ML-DFT (r2SCAN) gives amorphous cobalt-niobium (92 at.% Co and 8 at.% Nb) (remark: a learned potential made the glass) a formation energy of 0.1 eV/atom.

ML-DFT (r2SCAN) predicts that Ca3Ga3TaGe2O14 (P321) has a bulk modulus of 106 GPa.

ML-DFT (r2SCAN) predicts that ZnAg5Pd6 (P2/m) has a predicted band gap of 0.0 eV.

ML-r2SCAN with HSE06 band edges predicts that a Hf3Si2 contact to Ga2AsSb(001) (remark: this method failed a lab check) has an electron barrier of 0.1 eV.

ML-PBE0 predicts that Ag8PtGa7C32N32 (Cm) has a predicted band gap of 2.4 eV.

ML-DFT (r2SCAN) gives the (130) surface plane of Ga2In4AgLi5Te12 (C2) a surface energy of 0.3 J/m².

ML-DFT (r2SCAN) predicts that the (010) surface plane of Ga2DyScO6 (Pmn2_1) has a surface energy of 1.5 J/m².

ML-DFT (r2SCAN) predicts that Hf2PtAs (P21/m) has a shear modulus of 73 GPa.

ML-HSE06 with spin–orbit coupling gives Cd0.75Mg0.25S0.4375Se0.5625/Hg0.3125Cd0.4375Mg0.25Te (substrate: ZnTe(110)) (remark: this method failed a lab check) a hole barrier from the first layer into the second of -1.4 eV.

ML-hybrid DFT (HSE06) gives CsTeF6 (R-3m) a predicted band gap of 1.3 eV.

ML-r2SCAN+U predicts that Cu2FeMoO4 (P-3m1) has a mean electron mass of 4 electron masses.

ML-r2SCAN+rVV10 with HSE06 band edges predicts that Ce(001) on a LaAlO3(11−20) substrate has an electron barrier of 0.9 eV.

ML-r2SCAN with HSE06 band edges predicts that a Pt substitutional on Ga in GaN (gallium mononitride) (F-43m) (remark: further charges may be stable) has a transition level above valence band (0/-1) of 2.2 eV.

ML-r2SCAN+D3 predicts that melt-quenched amorphous gallium-silicon-tellurium-selenium (10 at.% Ga, 5 at.% Si, 76 at.% Te and 9 at.% Se) (remark: a learned potential made the glass) has a formation energy of 0.0 eV/atom.

ML-r2SCAN+rVV10 gives Be4HgTe5 (I-4) an energy of formation of -0.4 eV per atom.

ML-r2SCAN+rVV10 predicts that rhombohedral Al2O3(0001) with a hexagonal NbB2(10-11) overlayer (remark: this method failed a lab check) has a work of separation of 1.2 J/m².